Estimated by a model fitted to DFT

ZrSiO4 (space group I41/amd), complex of a C substitutional on Si and a Mg substitutional on Si by estimated HSE06 → association energy (C_{Si}^{0} + Mg_{Si}^{-} -> (C_{Si}-Mg_{Si})^{-}, isolated defects minus complex) 0.93 eV
4H-SiC, complex of a F substitutional on C and a Sb substitutional on C by estimated HSE06 → association energy (neutral defects, isolated defects minus complex) 2.21 eV
bixbyite Y2O3, P–vacancy pair moving on the O sublattice, 3+ charge state by ML-predicted r2SCAN → migration barrier 1.85 eV
wurtzite BeO, complex of interstitial K and interstitial Na by surrogate HSE06 → association energy (neutral defects, isolated defects minus complex) 2.55 eV
rhombohedral LaAlO3 (space group R-3c), complex of a Zr substitutional on Al and the O vacancy by estimated HSE06 → association energy (Fermi energy at the valence band edge, isolated defects minus complex) -0.29 eV
cassiterite (SnO2), complex of a Cd substitutional on Sn and interstitial Cu by ML-predicted HSE06 (remark: shallow levels aren't counted) → acceptor ionization energy (0/−) 2.53 eV
rock-salt ZrN, Mn–vacancy pair moving on the N sublattice by surrogate r2SCAN → migration barrier 3.76 eV
cubic ZnS, complex of a Te substitutional on S and interstitial Cu by ML-HSE06 (remark: shallow levels aren't counted) → charge-state transition level (+/−) referenced to the VBM 2.86 eV
bixbyite In2O3 (space group Ia-3), Be on In's site next to a vacancy of O by estimated HSE06 → association energy (neutral defects, isolated defects minus complex) 3.12 eV
rutile TiO2 (space group P42/mnm), C on O's site next to interstitial Cr by estimated HSE06 → association energy (C_{O}^{2-} + Cr_{i}^{0} -> (C_{O}-Cr_{i})^{2-}, isolated defects minus complex) 0.54 eV
Si2N2O (space group Cmc21), complex of a Cl substitutional on O and interstitial F by ML-estimated HSE06 → association energy (neutral defects, isolated defects minus complex) 5.63 eV
monoclinic ZrO2 (space group P21/c), vacancy of Zr next to interstitial N by ML-HSE06 (remark: shallow levels aren't counted) → charge-state transition level (2−/3−) referenced to the VBM 3.21 eV
alpha-GaN, complex of the Ga vacancy and interstitial Co by surrogate HSE06 (remark: shallow levels aren't counted) → charge-state transition level (−/2−) referenced to the VBM 2.7 eV
cubic BAs (space group F-43m), complex of a Hf substitutional on B and a Sn substitutional on B by ML-predicted HSE06 → association energy (Hf_{B}^{+} + Sn_{B}^{+} + 2 e⁻ -> (Hf_{B}-Sn_{B})^{0}, isolated defects minus complex) -0.34 eV
α-quartz GeO2, complex of a W substitutional on Ge and interstitial F by ML-HSE06 → association energy (W_{Ge}^{+} + F_{i}^{-} -> (W_{Ge}-F_{i})^{0}, isolated defects minus complex) 1.37 eV
θ-Al2O3, Re–vacancy pair moving on the Al sublattice, 2- charge state by estimated r2SCAN → migration barrier 2.93 eV
bcc Nb, Lu–vacancy pair moving on the Nb sublattice by estimated r2SCAN → migration barrier 1.12 eV
diamond-cubic Ge (space group Fd-3m), complex of substitutional Al and interstitial vanadium by surrogate HSE06 → association energy (Al_{Ge}^{-} + vanadium_{i}^{2+} -> (Al_{Ge}-vanadium_{i})^{+}, isolated defects minus complex) 0.85 eV
wurtzite ZnO (space group P63mc), Ge on Zn's site next to interstitial Be by ML-predicted HSE06 → association energy (Ge_{Zn}^{2+} + Be_{i}^{2+} -> (Ge_{Zn}-Be_{i})^{4+}, isolated defects minus complex) -1.74 eV
antiferrodistortive SrTiO3, complex of a Ga substitutional on Sr and the Ti vacancy by ML-HSE06 → association energy (Ga_{Sr}^{+} + V_{Ti}^{0} -> (Ga_{Sr}-V_{Ti})^{+}, isolated defects minus complex) 0.29 eV
InGaZnO4 (space group P2/m), complex of a Ge substitutional on Zn and a La substitutional on Zn, ordered arrangement of the alloy atoms by ML-predicted HSE06 → association energy (Ge_{Zn}^{2+} + La_{Zn}^{+} -> (Ge_{Zn}-La_{Zn})^{3+}, isolated defects minus complex) -0.52 eV
wurtzite AlN (space group P63mc), As on N's site next to B on Al's site by ML-predicted HSE06 (remark: shallow levels aren't counted) → charge-state transition level (4+/3+) under the CBM 5.32 eV
low quartz (SiO2), complex of interstitial Cu and interstitial O by ML-estimated HSE06 (remark: shallow levels aren't counted) → charge-state transition level (+/0) referenced to the VBM 2.85 eV
rhombohedral LiTaO3, interstitial Lu (Lu_{i}) diffusion, 3+ charge state by surrogate r2SCAN → migration barrier 3.19 eV